Machine-learning estimates, not calculations

Calculations on Al on Zr's site next to Se on O's site in HfZrO4 in Pc (an ordered alloy) with ML-estimated HSE yield a complex binding energy (energy released on pairing) for Al_{Zr}^{-1} + Se_{O}^{+4} → (Al_{Zr}-Se_{O})^{+3} of 2.87 eV.
Calculations on the vacancy–Al complex (v_{Si}–Al_{Si}) in α-quartz silicon dioxide in P3_221 with ML-HSE yield a complex binding energy (energy released on pairing) for Al_{Si}^{0} + v_{Si}^{0} → (Al_{Si}-v_{Si})^{0} of 1.82 eV.
With ML-predicted HSE, we obtain for the Zn–Mn complex (Zn_{Hf}–Mn_{Hf}) in tetragonal hafnium orthosilicate in I4_1/amd a complex binding energy (energy released on pairing) for Mn_{Hf}^{-2} + Zn_{Hf}^{-2} → (Mn_{Hf}-Zn_{Hf})^{-4} of -1.16 eV.
With ML-HSE, we obtain for the In–F complex (In_{i}–F_{O}) in bixbyite indium sesquioxide a complex binding energy (energy released on pairing) for F_{O}^{+1} + In_{i}^{+1} + e⁻ → (F_{O}-In_{i})^{+1} of -0.07 eV.
Calculations on S on Ge's site next to interstitial Fe in diamond-cubic Ge in Fd-3m with estimated HSE yield a complex binding energy (energy released on pairing) for S_{Ge}^{0} + Fe_{i}^{0} → (S_{Ge}-Fe_{i})^{0} of 0.87 eV.
With ML-HSE, we obtain for the F–Cu complex (F_{i}–Cu_{i}) in wurtzite gallium(III) nitride a complex binding energy (energy released on pairing) for neutral defects of 3.45 eV.
Calculations on the S–La complex (S_{O}–La_{Al}) in rhombohedral lanthanum aluminum oxide with ML-HSE yield a complex binding energy (energy released on pairing) for La_{Al}^{0} + S_{O}^{0} → (La_{Al}-S_{O})^{0} of 0.32 eV.
With ML-HSE, we obtain for S on O's site next to Se on N's site in Si2N2O in Cmc21 a complex binding energy (energy released on pairing) for S_{O}^{+1} + Se_{N}^{+1} → (S_{O}-Se_{N})^{+2} of -0.33 eV.